| Formula | Space group | Method | Remark | Highest Γ-point phonon frequency [cm^-1] |
|---|---|---|---|---|
| Ge₂Te | Cmcm, no. 63 | ML-r2SCAN+rVV10 | without LO-TO splitting | 259 |